{"formula": "Sn2Ga4In5", "sg": "P4mm, No. 99", "xc": "ML-r²SCAN", "modulus of elasticity in shear [GPa]": 8.3}
{"formula": "amorphous Y0.5Zr0.5O1.5N0.17 on 4H-SiC", "xc": "ML-r2SCAN with hybrid band edges", "remark": "a learned potential made the glass; this method failed a lab check", "ΔEc (insulator relative to the semiconductor) [eV]": 0.10}
{"formula": "Sr0.5Pb0.5Sn0.5Ti0.5O3/La0.5Bi0.5Sc0.5In0.5O3 heterojunction on BaSn0.5Ge0.5O3(001)", "xc": "an ML model of a dielectric-dependent hybrid + SOC", "remark": "this method failed a lab check", "ΔEc (second layer relative to the first layer) [eV]": 0.39}
{"formula": "TaTeZn2", "sg": "I4/mmm, No. 139", "case": "(112) facet", "xc": "ML-r²SCAN", "E_vac − EF [eV]": 4.27}
{"formula": "Li4Sn2TeS3", "sg": "Pnma", "case": "carriers: both", "xc": "ML-HSE06 with spin-orbit coupling where it matters, averaged at 300 K, over all directions", "⟨mh*⟩ (HSE06) [m_e]": 0.54}
{"formula": "Sn4MoTi4", "sg": "P-6m2, No. 187", "xc": "ML-HSE", "predicted energy band gap [eV]": 0.00}
{"formula": "Pt4Ti4Zr", "sg": "C2/m, No. 12", "xc": "ML-r²SCAN", "ρ(300 K) [uOhm cm]": 48}
{"formula": "amorphous Sb34Si4Se56S6", "xc": "an ML model of a learned potential", "mass per unit volume [g cm⁻³]": 4.83}